# Estimates from a network trained on simulations

Calculations on a VIr(110) slab (space group Pm-3m) with ML-RPBE yield a DFT (RPBE) adsorption energy for H* of -0.5 eV.
Calculations on a dilute solid solution of iron in Ta (space group Im-3m) with ML-r2SCAN yield a solution energy E_sol (elemental solute reference) of 0.4 eV.
Calculations on a-Ga21Si39Se40 with an ML model of a learned potential yield a density of 3.9 g cm⁻³.
With ML-r2SCAN, we obtain for NaAgAs2 (space group Pna21) an estimated E_gap of 0.6 eV.
Calculations on K4LiCrSe2S10 (space group P63mc) with ML-r2SCAN yield a low-frequency dielectric constant of 8.
Calculations on a-Mo7Si63N30 (2.603 g/cc) with ML-r2SCAN (remark: a learned potential made the glass) yield a static dielectric constant of 15.
Calculations on the neutral Se vacancy in Y4GeSe3 (space group I4/mmm) (Se-rich) with ML-r2SCAN yield an energy of formation of 4.7 eV.
Calculations on BiTiNbO6 (space group Pna21) with ML-r2SCAN+U and HSE06 yield a high-frequency dielectric constant of 5.7.
With ML-r2SCAN+rVV10, we obtain for a SrPt2Bi2(112) slab (space group P-4m2) an E_vac − EF of 3.9 eV.
Calculations on CaZn2GaPt12 (space group P4/mmm) with ML-HSE06 yield an estimated E_gap of 0.0 eV.
Calculations on the CaTiO3(001) (orthorhombic perovskite type)/Sb(0001) interface with ML-r2SCAN+rVV10 with HSE06 band edges yield a ΦBn of 0.9 eV.
With ML-r2SCAN, we obtain for the neutral Ti vacancy in Ti2Ga5Ge (space group P-4m2) (Ti-rich) an energy of formation of 2.4 eV.
Calculations on β-(Al0.375Ga0.625)2O3/β-(Al0.75Ga0.25)2O3, pseudomorphic on β-Al0.75In0.5Ga0.75O3(−201) with an ML model of a dielectric-dependent hybrid+SOC (remark: this method failed a lab check) yield a conduction-band offset (β-Al1.5Ga0.5O3 minus β-Al0.75Ga1.25O3) of 0.6 eV.
With ML-r2SCAN, we obtain for Nb5Co4P4 (space group I4/m) an electron-phonon resistivity at 300 K of 75 μΩ cm.
Calculations on orthorhombic YAlO3(100) grown on tetragonal BaHBr(001) with ML-r2SCAN+rVV10 with HSE06 band edges yield a valence-band offset (YAlO3 minus BaHBr) of -1.7 eV.
Calculations on a dilute solid solution of phosphorus in bcc Hf with ML-r2SCAN yield a solution energy E_sol (elemental solute reference) of -0.9 eV.
Calculations on hexagonal BeO(11-20) grown on tetragonal HfO2(001) with ML-r2SCAN+rVV10 with HSE06 band edges yield a valence-band offset (BeO minus HfO2) of 0.1 eV.
With ML-r2SCAN+rVV10, we obtain for Am2AlS (space group Cmcm) a bulk modulus of 58 GPa.
Calculations on EuCd2H3BrCl2 (space group P-1) with ML-r2SCAN and HSE06 yield a high-frequency dielectric constant of 3.7.
Calculations on CaFe4Ni2 (space group P42/mnm) with ML-r2SCAN yield a shear modulus μ of 47 GPa.
With ML-r2SCAN+rVV10 with HSE06 band edges, we obtain for the WO3(010) (monoclinic tungsten trioxide type)/Cu3Au(111) interface a ΦBn of 0.0 eV.
With ML-r2SCAN+rVV10, we obtain for amorphous Al54Si37Zr9 oxide (remark: a learned potential made the glass) a density of 3.0 g cm⁻³.
With ML-r2SCAN with hybrid band edges, we obtain for the a-Y0.7Nd0.3O1.5/Ge interface (remark: a learned potential made the glass; this method failed a lab check; 4f levels left out) an electron injection barrier of 2.5 eV.
With ML-r2SCAN+rVV10 with HSE06 band edges, we obtain for H in an interstitial position in Sr3AlAs3 (space group Cmce) (in the growth that favours it most) (remark: further charges may be stable) a defect formation energy at mid-gap of 1.2 eV.
Calculations on AuSnBi2 (space group P4/nmm) with ML-r2SCAN+rVV10 yield a bulk modulus of 62 GPa.
Calculations on Ba2TeO5 (space group C2) with ML-r2SCAN yield an estimated E_gap of 3.0 eV.
With ML-r2SCAN, we obtain for the (111) surface of Ti2VZn (space group P42/mmc) a specific surface energy of 2.1 J/m2.
Calculations on La2(CN2)3 (space group C2/c) with ML-r2SCAN+rVV10 yield an effective mass (holes) of 2.1 m₀.
Calculations on a GaCrS3(01-12) slab (space group R3c) (from the bulk band edges) with ML-r2SCAN+rVV10 yield an ionization potential of 6.2 eV.
With ML-HSE06+SOC, we obtain for CdSSe (Se fraction 0.4375)/In0.125Al0.875As0.5625Sb0.4375, pseudomorphic on GaSb(110) (remark: this method failed a lab check) a valence-band offset (CdS0.5625Se0.4375 minus In0.125Al0.875As0.5625Sb0.4375) of -1.2 eV.
With ML-r2SCAN+rVV10 with HSE06 band edges, we obtain for cubic ZrN(100) deposited on GaSe(0001) (P-6m2) (remark: this method failed a lab check) a ΦBn of 0.3 eV.
Calculations on P on As's site in NaZn4AsP2 (space group R-3m) with ML-HSE06 (remark: further charges may be stable) yield a (1+/0) defect level above the top of the valence band of 0.0 eV.